Crystal	Space group	Method	Remark	Result
SiP	C2/m	ML-r2SCAN and r2SCAN+rVV10	-	static ε_r 9.5
amorphous Ti63Si37 oxide	-	ML-r²SCAN	a learned potential made the glass	static relative permittivity 13.0
interface between amorphous Hf₀.₉Er₀.₁O₁.₉₅ and GaN	-	ML-r2SCAN with hybrid band edges	a learned potential made the glass; this method failed a lab check; 4f levels left out	E_c(insulator) - E_c(semiconductor) 1.85 eV
Pd (110)–1L GeS interface	-	ML-r2SCAN+rVV10 with HSE06 band edges	this method failed a lab check	barrier height Φ_Bn 1.14 eV
UAg₂Si₂	I4/mmm	ML-r²SCAN	-	shear modulus G 56 GPa
Ho3SiSeS	P63mc	ML-r2SCAN+rVV10	4f levels left out	estimated E_g 0.00 eV
P4/mmm NbIr(101) on Pnma GeS(100), fit 2	-	ML-r2SCAN+rVV10 with HSE06 band edges	this method failed a lab check	barrier height Φ_Bn 0.67 eV
β-Al₀.₇₅In₀.₂₅GaO₃/β-Al₁.₂₅In₀.₂₅Ga₀.₅O₃ heterostructure, strained to β-In₀.₂₅Ga₁.₇₅O₃ (001)	-	an ML model of a dielectric-dependent hybrid + SOC	this method failed a lab check	E_v(first layer) - E_v(second layer) 0.20 eV